ML estimates for possibly hypothetical materials:

At the ML-HSE level, the (10-14) facet of Ni9Li4O11 in R-3m (from the bulk band edges) shows a valence band maximum below the vacuum level of 5.45 eV. According to ML-HSE, the (110) facet of PdHgO3 in C2221 (from the bulk band edges) has a valence band maximum below the vacuum level of 7.06 eV. According to ML-r²SCAN+rVV10, the (0001) surface of AlGaAs4Se3S6 in P-3m1 (from the bulk band edges) has a valence band maximum below the vacuum level of 5.73 eV. At the ML-r²SCAN level, the (201) facet of LaSe2 in Pnma (from the bulk band edges) shows a valence band maximum below the vacuum level of 4.60 eV. According to ML-HSE, the (0001) facet of PdNa6S4 in R3 (from the bulk band edges) has a valence band maximum below the vacuum level of 4.01 eV. At the ML-r²SCAN level, the (001) facet of Ca2La2O9 in C2/c (from the bulk band edges) shows a valence band maximum below the vacuum level of 5.34 eV. At the ML-HSE level, the (101) facet of CrInCaSe4 in Imma (from the bulk band edges) shows a valence band maximum below the vacuum level of 5.08 eV. At the ML-r²SCAN level, the (10-1) facet of As2TeSe2 in C2 (from the bulk band edges) shows a valence band maximum below the vacuum level of 5.18 eV. According to ML-r²SCAN+U, the (001) facet of BaMnS2O6 in P21/c (from the bulk band edges) has a valence band maximum below the vacuum level of 6.11 eV. At the ML-r²SCAN level, the (100) surface of CdVO2(PO4) in P21/c (from the bulk band edges) shows a valence band maximum below the vacuum level of 8.48 eV. At the ML-r²SCAN+U+rVV10 level, the (110) facet of MnRbICl2 in P2/m (from the bulk band edges) shows a valence band maximum below the vacuum level of 6.37 eV. According to ML-HSE, the (10-1) surface of Y2SnPt3Se10 in C2/m (from the bulk band edges) has a valence band maximum below the vacuum level of 5.51 eV. According to ML-HSE, the (001) facet of V2SrO6 in Pbcn (from the bulk band edges) has a valence band maximum below the vacuum level of 8.34 eV. According to ML-HSE, the (001) facet of BeAg2SiS4 in I-42m (from the bulk band edges) has a valence band maximum below the vacuum level of 5.10 eV. At the ML-HSE level, the (110) facet of ZrCu2O4 in I41/amd (from the bulk band edges) shows a valence band maximum below the vacuum level of 7.10 eV. According to ML-HSE, the (111) surface of Ba15Ra5Ca4O24 in C2/m (from the bulk band edges) has a valence band maximum below the vacuum level of 3.48 eV. At the ML-r²SCAN level, the (100) facet of V2Ce3O3F9 in P4/nmm (from the bulk band edges) shows a valence band maximum below the vacuum level of 3.69 eV. At the ML-HSE level, the (001) facet of ZrBa5As4F2 in Amm2 (from the bulk band edges) shows a valence band maximum below the vacuum level of 2.84 eV. According to ML-r²SCAN+U, the (310) surface of PbP2O7 in I4/m (from the bulk band edges) has a valence band maximum below the vacuum level of 9.20 eV. According to ML-r²SCAN+U, the (111) facet of WZrMn2O8 in Cmmm (from the bulk band edges) has a valence band maximum below the vacuum level of 6.48 eV. According to ML-r²SCAN, the (010) facet of HgAl2BrSe4 in Pmn21 (from the bulk band edges) has a valence band maximum below the vacuum level of 6.34 eV. At the ML-HSE level, the (001) surface of Cs3CoO3 in Cmcm (from the bulk band edges) shows a valence band maximum below the vacuum level of 3.30 eV. According to ML-r²SCAN+U, the (100) facet of TaCrBa2O6 in Fm-3m (from the bulk band edges) has a valence band maximum below the vacuum level of 3.79 eV. At the ML-HSE level, the (01-12) facet of BaK4I6 in R-3c (from the bulk band edges) shows a valence band maximum below the vacuum level of 5.94 eV.